Calculated results with some random noise added

According to approximate r2SCAN, Cu interstitial [+1] in GaSb [F-43m] (zinc-blende) has a migration barrier (in all three dimensions) of 0.08 eV. At the approximate HSE06 level, Si at a site normally held by Ga immediately neighbouring the Si-on-Ga substitution in wurtzite GaN [P63mc] shows a binding energy, neutral complex from neutral partners of -0.84 eV. According to approximate HSE06, Al on the Hf sublattice and the Ta_Hf substitutional defect on neighbouring sites in monoclinic HfO2 has a transition level for 0/-1 relative to the VBM of 4.92 eV. At the approximate HSE06 level, a nearest-neighbor pair of a V_O vacancy and a Zr_In substitution in bixbyite In2O3 shows an energy lowering upon pairing, Zr_In(+1) + v_O(+2) → Zr_In–v_O(+3) of -0.28 eV.